Predictions of a model fitted to DFT for known or invented materials:

Formula & Symmetry & Theory & Vibrational free energy at 1000 K [meV per atom] \\
\hline
Mg12Sn2Te9O34 & P-1 & ML-r2SCAN meta-GGA & -213 \\
monoclinic ZrMnS$_{3}$ & #11 & ML-r2SCAN+rVV10 & -330 \\